# Output of a DFT surrogate for known or invented materials (not first-principles results)

Within ML-HSE, the (110) face of Na$_{2}$LiGaAs$_{2}$ in Cmce, no. 64 (from the bulk band edges) is found to have a VBM depth below vacuum of 4.07 eV.
Within ML-r²SCAN, the (111) face of Ca$_{4}$Nb$_{2}$O$_{9}$ in P2$_{1}$/c, no. 14 (from the bulk band edges) is found to have a VBM depth below vacuum of 6.43 eV.
The (20-1) face of Sc$_{2}$Se$_{2}$S in C2/m, no. 12 (from the bulk band edges) was studied in ML-HSE, where its VBM depth below vacuum equals 5.97 eV.
The (110) face of ordered In$_{0.5}$Al$_{0.5}$Sb in I-42d, no. 122 (from the bulk band edges) was studied in ML-HSE, where its VBM depth below vacuum equals 5.02 eV.
Within ML-r²SCAN, the (110) surface of Ti3Ga16CuO27F7 in C2/m (from the bulk band edges) is found to have a VBM depth below vacuum of 5.11 eV.
The (110) face of RaGe$_{6}$N$_{8}$ in Imm2, no. 44 (from the bulk band edges) was studied in ML-HSE, where its VBM depth below vacuum equals 5.19 eV.
Within ML-HSE, the (11-1) face of ordered Ba$_{3}$SrTa$_{0.25}$Nb$_{1.75}$O$_{9}$ in C2/m, no. 12 (from the bulk band edges) is found to have a VBM depth below vacuum of 4.84 eV.
The (01-12) face of SrCa$_{2}$Te$_{3}$ in P-3m1, no. 164 (from the bulk band edges) was studied in ML-r2SCAN+rVV10, where its VBM depth below vacuum equals 4.68 eV.